Machine-learning estimates, not calculations

Ag(111)/LaBO3(100) interface by ML-predicted r²SCAN+rVV10 (remark: this method failed a lab check: work of separation) => ideal work of separation 0.7 J/m^2
RuAl(110)/B-terminated MgB2(0001) (aluminium diboride structure) interface by ML-predicted r²SCAN+rVV10 (remark: this method has passed no lab check, and failed one on pairs that react) => ideal work of separation 5.1 J/m^2
LaCuO3(11-20)/rhombohedral GeTe(11-20) interface by ML-predicted r²SCAN+rVV10 (remark: this method failed a lab check: work of separation) => ideal work of separation 1.3 J/m^2
KPrO2(0001)/InSbS3(001) interface by ML-predicted r²SCAN+rVV10 => ideal work of separation 0.6 J/m^2
Cu2CdGeTe4(001)/InP(100) interface by ML-predicted r²SCAN+rVV10 => ideal work of separation 1.1 J/m^2
Ta2AlC(0001)/Cs2GeF6(111) interface by ML-predicted r²SCAN+rVV10 (remark: this method failed a lab check: work of separation) => ideal work of separation 0.5 J/m^2
Pa(101)/InSe(0001) [P63/mmc] interface by ML-predicted r²SCAN+rVV10 (remark: this method failed a lab check: work of separation) => ideal work of separation 2.2 J/m^2
BaNb7O9(001)/ZrB2(10-11) interface by ML-predicted r²SCAN+rVV10 => ideal work of separation 1.8 J/m^2
NbIr(100)/BAs(110) interface by ML-predicted r²SCAN+rVV10 (remark: this method failed a lab check: work of separation) => ideal work of separation 3.6 J/m^2
TaB(111)/TaSb2(10-1) interface by ML-predicted r²SCAN+rVV10 => ideal work of separation 1.9 J/m^2
Fm-3m InTe(100) on I4/mcm Mo2B(001) by ML-predicted r²SCAN+rVV10 => ideal work of separation 2.4 J/m^2
Zr3Ge(100)/RuS2(100) interface by ML-predicted r²SCAN+rVV10 (remark: this method failed a lab check: work of separation) => ideal work of separation 3.7 J/m^2
ScSe(100)/Sr2Sn(001) interface by ML-predicted r²SCAN+rVV10 (remark: this method failed a lab check: work of separation) => ideal work of separation 0.7 J/m^2
Pb(001) on Ca-ended CaTiO3(010) (orthorhombic perovskite structure) by ML-predicted r²SCAN+rVV10 (remark: this method failed a lab check: a work of adhesion's change between two substrates) => ideal work of separation 0.4 J/m^2
FeSn(0001)/Ir2P(111) interface by ML-predicted r²SCAN+rVV10 => ideal work of separation 3.6 J/m^2
AuZn(110)/SiC(100) [F-43m] interface by ML-predicted r²SCAN+rVV10 (remark: this method failed a lab check: work of separation) => ideal work of separation 3.6 J/m^2
ferroelectric orthorhombic HfO2(110)/AgCoO2(0001) interface by ML-predicted r²SCAN+rVV10 => ideal work of separation 1.3 J/m^2
P4132 Mo3Al2C(100) on Fm-3m K2PtCl6(100) by ML-predicted r²SCAN+rVV10 (remark: this method failed a lab check: work of separation) => ideal work of separation 1.2 J/m^2
P21 Te2O5(001) on Fm-3m Li3Sb(111) by ML-predicted r²SCAN+rVV10 => ideal work of separation 1.3 J/m^2
Ir(001)/BaF2(111) (fluorite structure) interface by ML-predicted r²SCAN+rVV10 (remark: this method failed a lab check: a work of adhesion's change between two substrates) => ideal work of separation 0.7 J/m^2
Li2S(111)/NaHoS2(0001) interface by ML-predicted r²SCAN+rVV10 => ideal work of separation 0.7 J/m^2
BaAgSb(0001)/AlPO4(0001) interface by ML-predicted r²SCAN+rVV10 => ideal work of separation 1.6 J/m^2
TlCl(110)/SiS2(100) interface by ML-predicted r²SCAN+rVV10 => ideal work of separation 0.2 J/m^2
Cu(110)/HfTe3(001) interface by ML-predicted r²SCAN+rVV10 => ideal work of separation 1.4 J/m^2
V3B4(110)/HoTe(100) interface by ML-predicted r²SCAN+rVV10 => ideal work of separation 2.1 J/m^2
cubic ZnS(111)B/NaTmS2(0001) interface by ML-predicted r²SCAN+rVV10 => ideal work of separation 0.8 J/m^2
BaNb7O9(001)/hexagonal BN(0001) interface by ML-predicted r²SCAN+rVV10 (remark: this method failed a lab check: work of separation) => ideal work of separation 0.6 J/m^2